Estimated by a model fitted to DFT

formula & symmetry & case & theory & result \\
\hline
4H-SiC & P63mc & Lu on C's site next to a vacancy of Si & estimated hybrid DFT (HSE06) & E_bind ((Lu_C-v_Si)^3+ from Lu_C^3+ + v_Si^0, positive if bound) 5.05 eV \\
Si & - & substitutional gallium dopant paired with a substitutional selenium dopant (Ga_Si–Se_Si) & ML-predicted hybrid DFT (HSE06) & E_bind (EF at midgap, positive if bound) 1.38 eV \\
GaN & - & arsenic dopant on a gallium site paired with beryllium at an interstitial site (As_Ga–Be_i) & ML-estimated hybrid DFT (HSE06) & E_bind ((As_Ga-Be_i)^+ from As_Ga^0 + Be_i^2+ + e⁻, positive if bound) 1.14 eV \\
monoclinic HfO2 & P21/c & scandium dopant on a hafnium site paired with potassium at an interstitial site (Sc_Hf–K_i) & ML-estimated hybrid DFT (HSE06) & E_bind ((Sc_Hf-K_i)^0 from Sc_Hf^- + K_i^+, positive if bound) 0.55 eV \\
α-quartz SiO2 & P3221 & Be on Si's site next to interstitial F & ML-predicted hybrid DFT (HSE06) & E_bind ((Be_Si-F_i)^2- from Be_Si^- + F_i^-, positive if bound) 0.03 eV \\
alpha-Al2O3 & - & missing oxygen atom paired with carbon at an interstitial site (v_O–C_i) & ML-predicted hybrid DFT (HSE06) & E_bind ((v_O-C_i)^0 from v_O^0 + C_i^0, positive if bound) 2.8 eV \\
AlN & - & potassium dopant on an aluminum site paired with a zinc dopant on an aluminum site (K_Al–Zn_Al) & ML-estimated hybrid DFT (HSE06) & E_bind (neutral defects, positive if bound) 0.82 eV \\
monoclinic ZrO2 & P21/c & indium dopant on a zirconium site paired with a titanium dopant on a zirconium site (In_Zr–Ti_Zr) & ML-predicted hybrid DFT (HSE06) & E_bind (neutral defects, positive if bound) 0.22 eV \\